Approximate values from a learned model (not simulated directly):

Ca2SnO4(111) (Pbam) deposited on SrZrO3(110) (Pm-3m) by ML-r²SCAN+rVV10 with HSE06 band edges -> valence band offset of Ca2SnO4 with respect to SrZrO3 -0.2 eV
InP(110) (F-43m) deposited on LuTaO4(010) (P2/c) by ML-r²SCAN+rVV10 with HSE06 band edges -> valence band offset of InP with respect to LuTaO4 3.4 eV
AlInN2(100) (Pmc21) [wurtzite (11-20)] deposited on Al2TiO5(010) (Cmcm) by ML-r²SCAN+rVV10 with HSE06 band edges -> valence band offset of AlInN2 with respect to Al2TiO5 1.8 eV
AgCu2PS4(010) (Pmn21) deposited on ZrO2(100) (Pca21) by ML-r²SCAN+rVV10 with HSE06 band edges -> valence band offset of AgCu2PS4 with respect to ZrO2 2.6 eV
BAsO4(100) (I-4) deposited on SrTiN2(001) (P4/nmm) by ML-r²SCAN+rVV10 with HSE06 band edges -> valence band offset of BAsO4 with respect to SrTiN2 -5.3 eV
Pnma Sr3GeO(010) on I41/amd Mg2NF(001), fit 2 by ML-r²SCAN+rVV10 with HSE06 band edges -> valence band offset of Sr3GeO with respect to Mg2NF 2.6 eV
F-43m AlP(110) on R-3m NaTlO2(10-14) by ML-r²SCAN+rVV10 with HSE06 band edges -> valence band offset of AlP with respect to NaTlO2 1.6 eV
Ba2ZrO4(001) (I4/mmm) deposited on Ca4As2O(001) (I4/mmm), coincidence cell 2 by ML-r²SCAN+rVV10 with HSE06 band edges -> valence band offset of Ba2ZrO4 with respect to Ca4As2O -3.0 eV